# Learned estimates of DFT results for real and hypothetical materials

Compound, Symmetry, Case, Theory, Remark, Result
tetragonal Cd4MnTeSe4, I-4, (100) facet, ML-r2SCAN+rVV10, -, ionisation energy 5.7 eV
Fe(110) on a Si-ended CoSi(111) (FeSi structure) substrate, -, -, ML-r2SCAN+rVV10, this method failed a lab check, reversible work per unit area to separate the interface into two free surfaces 4.1 J/m^2
cubic GeSi7, P-43m, Ni_Ge center, ML-DD-RSH-CAM, further charges may be stable, trap level Et − Ev (−/0) 0.5 eV
triclinic Nd2Co(ClO4)2(InO3)2, P-1, "(001) facet, from the bulk band edges", ML-r2SCAN+U, 4f levels left out, ionisation energy 7.4 eV
YWN3, P21/m, interstitial H, ML-r2SCAN with HSE06 band edges, further charges may be stable, trap level Et − Ev (−/0) 2.5 eV
VGe2/6H-SiC(0001), -, -, ML-r2SCAN with HSE06 band edges, this method failed a lab check, electron injection barrier 1.1 eV
orthorhombic Sr2Zn5CuBRh10, Immm, (011) facet, an ML model of the study of adsorption in HSE06 (starting from r2SCAN's structures), -, HSE06 ΔE_ads(Cl) -1.8 eV
monoclinic ZrS3(001)/trigonal PtSe2(0001), -, -, ML-r2SCAN+rVV10, this method failed a lab check, work per unit area to separate the interface into two free surfaces 0.3 J/m^2
triclinic tantalum chromium oxide Ta5Cr3O12, P1, -, ML-HSE, -, heat of formation -2.4 eV atom⁻¹
BeZn2SnSb2Te2, P-4m2, -, ML-r2SCAN+rVV10, -, predicted energy band gap 0.5 eV
trigonal Ti-Ir compound Ti5Ir4, P-3m1, -, ML-r²SCAN, -, intraband plasma frequency 3.0 eV
orthorhombic molybdenum cobalt phosphide MoCoP, C2221, -, ML-r²SCAN, -, bulk modulus K 268 GPa
Au(111) on a SnO(001) (litharge structure) substrate, -, -, ML-r2SCAN+rVV10 with HSE06 band edges, -, electron injection barrier -0.3 eV
amorphous Hf50Si30Fe20 oxide, -, -, ML-r2SCAN+rVV10, a learned potential made the glass, material density 6.4 g/cm3
cubic Ti-Ir-Pt-W compound TiIr4Pt4W3, Fm-3m, -, ML-r²SCAN, -, shear modulus μ 148 GPa
monoclinic cesium lithium selenide CsLi3Se2, C2/m, -, ML-r²SCAN, -, me* 0.4 m_0
monoclinic aluminum hafnium lanthanum oxide AlHfLaO5, C2/c, -, ML-r²SCAN, -, predicted energy band gap 5.0 eV
cubic barium rhodium hydride Ba2RhH6, Fm-3m, -, ML-r²SCAN, -, bulk modulus K 39 GPa
trigonal lithium radium gallium fluoride LiRaGaF6, P312, -, ML-r2SCAN+U and HSE06, -, static dielectric constant 8
"hexagonal ZnS(10-10) [4H polytype]/α-B6O(0001), lattice match 2", -, -, ML-r2SCAN+rVV10 with HSE06 band edges, -, VBM of the film relative to the substrate 0.2 eV
"In0.0625Al0.9375P/In0.0625Al0.0625Ga0.875As, strained to GaAs (001)", -, -, ML-HSE06 + SOC, this method failed a lab check, VBM of the first layer relative to the second layer -0.9 eV
Cs3SrTm2O6, C2/m, -, ML-r2SCAN+U, 4f levels left out, predicted energy band gap 0.0 eV
"amorphous HfO2 with a largely disordered Al3Au metal gate, interfacial oxygen 4.5 nm⁻²", -, -, ML-r²SCAN, a learned potential made the glass; this method failed a lab check, effective workfunction Φ_eff 3.5 eV
rhombohedral vanadium chromium silicide VCr7Si, R3, -, ML-r²SCAN, -, room-temperature resistivity 43 μΩ·cm